Output of a DFT surrogate for possibly hypothetical materials (not first-principles results).

Calculations on PbSnxTi1−xO3 (x = 0.5)/Ba0.5Sr0.5Zr0.75Sn0.25O3 grown on KTaO3(001) with an ML model of a dielectric-dependent hybrid+SOC (remark: this method failed a lab check) yield an electron barrier from the first layer into the second of 1.74 eV. With ML-r2SCAN meta-GGA, we obtain for the (71-1) surface plane of Ac4CuO7 in No. 12 a surface energy of 0.84 J/m². With ML-r2SCAN+rVV10, we obtain for Sr2Ge2Se5 in No. 62 (remark: without LO-TO splitting) a highest zone-center phonon of 296 cm⁻¹. Calculations on SiO2/HfO2 (amorphous, oxide dipole layer with Cs/Zr = 75/25) with ML-r2SCAN meta-GGA (remark: a learned potential made the glass; this method failed a lab check; the HfO2 is largely crystalline) yield a threshold shift of -1.700 V. With ML-r2SCAN meta-GGA, we obtain for RaSr8Ta6Sb6O33 in No. 155 (remark: without LO-TO splitting) a highest zone-center phonon of 872 cm⁻¹. Calculations on Hg2NiF6 in No. 147 with ML-r2SCAN+U yield a hole mass of 7.6 m_e. With ML-r2SCAN+rVV10, we obtain for rhombohedral NaYS2(0001)/cubic Rb2PbCl6(111) (remark: this method failed a lab check) a work of separation of 0.53 J/m². Calculations on β-Ga2O3(100) covered by HfCo2 with ML-r2SCAN with HSE06 band edges (remark: this method failed a lab check) yield an electron barrier of 0.15 eV.